A fitted model's guesses for materials that may not exist (not first-principles results).

Calculations on a-Fe₅₅Cr₁₅Si₁₅P₁₅ (at.%) with ML-r²SCAN (remark: a learned potential made the glass; the modulus is about 15% above a fully relaxed glass's) yield a modulus of elasticity of 152 GPa.
With ML-r2SCAN+rVV10, we obtain for amorphous Sb63Ga20Si12W5 oxide (remark: a learned potential made the glass) a modulus of elasticity of 77 GPa.
With ML-r2SCAN+rVV10, we obtain for non-crystalline In₅₁Ge₃₀Si₆Te₁₃ (at.%) (remark: a learned potential made the glass) a modulus of elasticity of 47.5 GPa.
Calculations on non-crystalline (B₂O₃)₀.₃₈₉(SiO₂)₀.₅₄₂(ZnO)₀.₀₆₉ with ML-r2SCAN+rVV10 (remark: a learned potential made the glass) yield a modulus of elasticity of 36.6 GPa.